Ba3Te2O9 in P63/mmc, N on Te's site / ML-HSE06 (remark: further charges may be stable) / transition level ε(+/0) measured from the VBM 1.11 eV
Ag₅LaBa₂Se₆ in No. 12, point defect Ca_La / ML-HSE06 (remark: further charges may be stable) / transition level ε(+/0) measured from the VBM 0.01 eV
ZnHgTe₂ in No. 156, point defect Te_Zn / ML-r2SCAN+rVV10 with HSE06 band edges (remark: further charges may be stable) / transition level ε(+/0) measured from the VBM 0.19 eV
Na6CdCl8 in Fm-3m, Ag on Cd's site / ML-HSE06 (remark: further charges may be stable) / transition level ε(+/0) measured from the VBM 0.62 eV
Sc₃AmSiO₈ in No. 206, point defect Amᵢ / ML-HSE06 (remark: further charges may be stable) / transition level ε(+/0) measured from the VBM 2.99 eV
MgCaGe₂P₄ in No. 82, point defect Ge_Mg / ML-HSE06 (remark: further charges may be stable) / transition level ε(+/0) measured from the VBM 0.90 eV
Al₂HgGeAs₄ in No. 121, point defect V_Hg / ML-r2SCAN with HSE06 band edges (remark: further charges may be stable) / transition level ε(+/0) measured from the VBM 0.11 eV
MgZnO2 in R-3m, C on O's site / ML-HSE06 (remark: further charges may be stable) / transition level ε(+/0) measured from the VBM 2.05 eV
Mo₅La₃₆SeO₇₂ in No. 2, point defect V_O / ML-HSE06 (remark: further charges may be stable) / transition level ε(+/0) measured from the VBM 2.91 eV
Hf2MgNbSnS5O3 in P-1, Fe on Mg's site / ML-r2SCAN with HSE06 band edges (remark: further charges may be stable) / transition level ε(+/0) measured from the VBM 0.42 eV
AlRbSi₂O₆ in No. 15, point defect Al_Rb / ML-r2SCAN with HSE06 band edges (remark: further charges may be stable) / transition level ε(+/0) measured from the VBM 4.56 eV
AlScCa₂O₅ in No. 62, point defect Oᵢ / ML-r2SCAN with HSE06 band edges (remark: further charges may be stable) / transition level ε(+/0) measured from the VBM 0.51 eV
C₁₀H₁₂N₂O₇ in No. 1, point defect Nb_H / ML-HSE06 (remark: further charges may be stable) / transition level ε(+/0) measured from the VBM 2.47 eV
Cd₄TeSe₃ in No. 215, point defect Cl_Te / ML-r2SCAN+rVV10 with HSE06 band edges (remark: further charges may be stable) / transition level ε(+/0) measured from the VBM 1.39 eV
cotunnite-type CaF₂, point defect Li_Ca / ML-r2SCAN with HSE06 band edges (remark: further charges may be stable) / transition level ε(+/0) measured from the VBM 1.04 eV
Zn₃CaO₄ in No. 215, point defect Li_Ca / ML-r2SCAN with HSE06 band edges (remark: further charges may be stable) / transition level ε(+/0) measured from the VBM 0.72 eV
Cu₃Y₃Sb₄ in No. 220, point defect Hᵢ / ML-DD-RSH-CAM (remark: further charges may be stable) / transition level ε(+/0) measured from the VBM 0.50 eV
UY₆CaCO₁₅ in No. 4, point defect Oᵢ / ML-HSE06 (remark: further charges may be stable) / transition level ε(+/0) measured from the VBM 0.90 eV
Se in No. 152, point defect F_Se / ML-HSE06 (remark: further charges may be stable) / transition level ε(+/0) measured from the VBM 0.30 eV
InScAg₂O₄ in No. 164, point defect Ti_Sc / ML-HSE06 (remark: further charges may be stable) / transition level ε(+/0) measured from the VBM 2.03 eV
NbGaO₄ in No. 12, point defect Ti_Nb / ML-HSE06 (remark: further charges may be stable) / transition level ε(+/0) measured from the VBM 1.08 eV
Ta₂O₅ in No. 55, point defect W_Ta / ML-r2SCAN with HSE06 band edges (remark: further charges may be stable) / transition level ε(+/0) measured from the VBM 3.33 eV
SnHfZn₂N₄ in No. 82, point defect Nb_Hf / ML-HSE06 (remark: further charges may be stable) / transition level ε(+/0) measured from the VBM 2.43 eV
MgCu₂SiSeS₃ in No. 8, point defect Al_Mg / ML-r2SCAN with HSE06 band edges (remark: further charges may be stable) / transition level ε(+/0) measured from the VBM 2.24 eV
AlSr₂CaO₄F in No. 140, point defect V_O / ML-HSE06 (remark: further charges may be stable) / transition level ε(+/0) measured from the VBM 3.47 eV
TiHf₂S₆ in No. 12, point defect Nb_Hf / ML-r2SCAN+rVV10 with HSE06 band edges (remark: further charges may be stable) / transition level ε(+/0) measured from the VBM 0.84 eV
Mg8Hg3GeS12 in P1, Mg on Ge's site / ML-DD-RSH-CAM (remark: further charges may be stable) / transition level ε(+/0) measured from the VBM 0.50 eV
Bi₂AsS₂ in No. 12, point defect V_As / ML-HSE06 (remark: further charges may be stable) / transition level ε(+/0) measured from the VBM 0.57 eV
ScAl3N4 in Cm, O on N's site / ML-HSE06 (remark: further charges may be stable) / transition level ε(+/0) measured from the VBM 4.21 eV
SnPO₃F in No. 14, point defect S_Sn / ML-r2SCAN+rVV10 with HSE06 band edges (remark: further charges may be stable) / transition level ε(+/0) measured from the VBM 1.20 eV
W₂Se₃S in No. 156, point defect V_W / ML-HSE06 (remark: further charges may be stable) / transition level ε(+/0) measured from the VBM 0.13 eV
CaGa2O4 in Fddd, Ga on Ca's site / ML-r2SCAN with HSE06 band edges (remark: further charges may be stable) / transition level ε(+/0) measured from the VBM 3.35 eV